Estimated by a model fitted to DFT

## ScB12(100) (Fm-3m) on an AgTcO4(001) (I41/a) substrate
surrogate r2SCAN+rVV10 results
remark: this method failed a lab check: work of separation
work of separation: 2.61 J m⁻²

## Fm-3m Co2FeAl(110) on Fd-3m Si(110)
surrogate r2SCAN+rVV10 results
remark: this method failed a lab check: work of separation
work of separation: 3.62 J m⁻²

## N-terminated MoN(11−20)/CoAl(110) interface
surrogate r2SCAN+rVV10 results
remark: this method has passed no lab check, and failed one on pairs that react
work of separation: 2.21 J m⁻²

## TaRu(111) (P4/mmm) on a NbB(001) (Cmcm) substrate
surrogate r2SCAN+rVV10 results
work of separation: 4.47 J m⁻²

## RbDyS2(11-20) (R-3m) on a Na2O(111) (Fm-3m) substrate
surrogate r2SCAN+rVV10 results
work of separation: 0.56 J m⁻²

## Cu(100) (Fm-3m) on a Mo2N(001) (I41/amd) substrate
surrogate r2SCAN+rVV10 results
work of separation: 2.99 J m⁻²

## ZrN(001)/Pd(111) interface
surrogate r2SCAN+rVV10 results
remark: this method has passed no lab check, and failed one on pairs that react
work of separation: 3.63 J m⁻²

## ScPd3(100) (Pm-3m) on an Yb(110) (Fm-3m) substrate
surrogate r2SCAN+rVV10 results
work of separation: 2.74 J m⁻²